formula & space group & method & result \\
\hline
Ba$_2$Pr$_3$ScS$_8$ & Pnma, #62 & ML-r2SCAN meta-GGA & static relative permittivity 17.5 \\
CuBe$_2$AlTe$_4$ & I$\bar{4}$, #82 & ML-r2SCAN+rVV10 & bulk elastic modulus 61 GPa \\